Estimates only: a machine-learned model predicted what each named method would give, and no value below is a calculation or measurement. Some random noise has been added.

At the ML-estimated r2SCAN level, the energy of segregation (dopant at the optimal interface site minus dopant in the semiconductor) for the Ta2Si/Si(001) interface with an interstitial Hf atom (remark: an idealized interface) is -2.27 eV.
The value we adopt for the ML-estimated HSE06 pairwise binding energy of the C-on-B substitution directly beside the Ni interstitial in cubic BN (remark: all defects neutral) is about 2.3 eV.
In the ML-estimated r2SCAN description of interstitial Ag at the Si(001) face beneath a layer of Pd (remark: an idealized interface), the minimum segregation energy (interface minus semiconductor interior, at the most favourable site) is -2.03 eV.
Note on Ca5Ge3 on Ge(001) with the Sc interstitial at the interface (remark: an idealized interface): segregation energy (dopant energy at the best interface site minus that inside the semiconductor) with ML-estimated r2SCAN is about -0.78 eV.
